Machine-learning estimates, not calculations

Formula, Space group, System, Method, Remark, Result
wurtzite gallium mononitride, -, defect pair of a Na dopant on a Ga site and a Fe dopant on a Ga site, ML-estimated DFT-HSE06, -, binding energy (positive if they attract) (between neutral defects) 0.4 eV
2H-tungsten(IV) sulfide, "P63/mmc, no. 194", defect pair of an Y dopant on a W site and a Ge dopant on a W site, ML-predicted DFT-HSE06, -, binding energy (positive if they attract) (Ge_W(-2) + Y_W(-1) → Ge_W–Y_W(-3)) -0.62 eV
elemental silicon-I, -, defect pair of Fe in an interstitial position and substitutional Ag, surrogate DFT-HSE06, shallow levels aren't counted, transition level above valence band (+1/0) 0.53 eV
InGaZnO4 (indium gallium zinc oxide), "P2/m, no. 10", "defect pair of a Ga-site vacancy and a B dopant on an In site, ordered alloy", surrogate DFT-HSE06, shallow levels aren't counted, transition level above valence band (0/-2) 1.65 eV
HfO2, Pca21, As on O's site next to interstitial Mn, ML-DFT-HSE06, -, binding energy (positive if they attract) (Fermi level at the host's own trapped hole's level) -4.87 eV
zinc-blende indium monophosphide, "F-43m, no. 216", defect pair of O in an interstitial position and an Ag dopant on an In site, ML-predicted DFT-HSE06, -, binding energy (positive if they attract) (Ag_In(0) + O_i(0) → Ag_In–O_i(0)) 0.27 eV
GaAs, F-43m, "P migration by the vacancy mechanism, zinc-blende, on As's site, paired with a vacancy of As, charge -2", ML-DFT-r2SCAN, -, migration barrier 2.44 eV
monoclinic zirconium(IV) oxide, "P21/c, no. 14", defect pair of H in an interstitial position and Fe in an interstitial position, ML-predicted DFT-HSE06, shallow levels aren't counted, transition level above valence band (+2/+1) 3.29 eV
zinc-blende SiGe, -, "defect pair of a Ge-site vacancy and a Pt dopant on a Si site, ordered alloy", ML-estimated DFT-HSE06, shallow levels aren't counted, transition level above valence band (0/-1) 0.42 eV
4H-carborundum, -, defect pair of a Zn dopant on a C site and a S dopant on a C site, ML-estimated DFT-HSE06, -, binding energy (positive if they attract) (S_C(+2) + Zn_C(-1) → S_C–Zn_C(+1)) 1.13 eV
orthorhombic disilicon dinitride oxide, -, "interstitial Mn (Mn_i) diffusion, q=+1", ML-predicted DFT-r2SCAN, -, migration barrier 0.35 eV
wurtzite aluminium nitride, -, defect pair of a Si dopant on an Al site and a Fe dopant on an Al site, ML-DFT-HSE06, -, binding energy (positive if they attract) (Fe_Al(-1) + Si_Al(+1) → Fe_Al–Si_Al(0)) 0.7 eV
low quartz (silicon(IV) oxide), -, defect pair of Cu in an interstitial position and Cu in an interstitial position, surrogate DFT-HSE06, -, binding energy (positive if they attract) (Cu_i(-1) + Cu_i(-1) → Cu_i–Cu_i(-2)) 0.05 eV
alpha-aluminum(III) oxide, "R-3c, no. 167", defect pair of Fe in an interstitial position and a N dopant on an O site, estimated DFT-HSE06, -, binding energy (positive if they attract) (N_O(+1) + Fe_i(+3) → N_O–Fe_i(+4)) -0.09 eV
wurtzite zinc monoxide, -, defect pair of the Zn self-interstitial and an O-site vacancy, ML-estimated DFT-HSE06, shallow levels aren't counted, transition level above valence band (+4/+2) 0.42 eV
hexagonal lanthanum sesquioxide, -, defect pair of a Ti dopant on a La site and a Mo dopant on a La site, estimated DFT-HSE06, -, binding energy (positive if they attract) (Mo_La(+1) + Ti_La(0) → Mo_La–Ti_La(+1)) 0.36 eV
HfZrO4 (hafnium zirconate), "Pc, no. 7", "defect pair of a Ga dopant on a Hf site and an As dopant on a Zr site, ordered alloy", ML-predicted DFT-HSE06, -, binding energy (positive if they attract) (between neutral defects) 3.42 eV
zircon-type hafnium(IV) silicate, -, defect pair of a W dopant on a Si site and a S dopant on an O site, ML-DFT-HSE06, shallow levels aren't counted, transition level above valence band (-2/-3) 6.75 eV
alpha-quartz GeO2, P3121, Lu on Ge's site next to Si on Ge's site, surrogate DFT-HSE06, shallow levels aren't counted, transition level above valence band (0/-1) 1.91 eV
beta-gallium sesquioxide, -, defect pair of a Se dopant on an O site and a Hf dopant on a Ga site, ML-predicted DFT-HSE06, shallow levels aren't counted, transition level above valence band (+3/+1) 1.13 eV
cassiterite (tin(IV) oxide), -, defect pair of Ni in an interstitial position and an Ag dopant on a Sn site, estimated DFT-HSE06, shallow levels aren't counted, transition level above valence band (+1/0) 1.13 eV
CaF2, Fm-3m, La on Ca's site next to interstitial Cu, estimated DFT-HSE06, -, binding energy (positive if they attract) (La_Ca(+1) + Cu_i(+2) → La_Ca–Cu_i(+3)) -0.82 eV
beta-trisilicon tetranitride, -, defect pair of a Zn dopant on a Si site and a Nb dopant on a Si site, ML-DFT-HSE06, -, binding energy (positive if they attract) (Nb_Si(+1) + Zn_Si(0) → Nb_Si–Zn_Si(+1)) 0.52 eV
BN (boron nitride), "F-43m, no. 216", defect pair of F in an interstitial position and a Cd dopant on a B site, estimated DFT-HSE06, shallow levels aren't counted, transition level above valence band (-1/-2) 2.43 eV
rutile TiO2, P42/mnm, Na on Ti's site next to interstitial Fe, ML-estimated DFT-HSE06, -, binding energy (positive if they attract) (Na_Ti(-3) + Fe_i(+3) → Na_Ti–Fe_i(0)) 0.92 eV